Estimated by a model fitted to DFT

A Fe atom at an interstitial site paired with a Fe interstitial in polar orthorhombic HfO2 was studied in estimated HSE06, where its fixed-charge binding energy for Fe_i(-2) + Fe_i(0) → Fe_i–Fe_i(-2) equals 0.67 eV.
B on C's site next to F on C's site in 4H-SiC (P63mc) was studied in ML-estimated HSE06 (remark: shallow levels aren't counted), where its +2/0 transition level relative to the CBM (downward) equals 1.73 eV.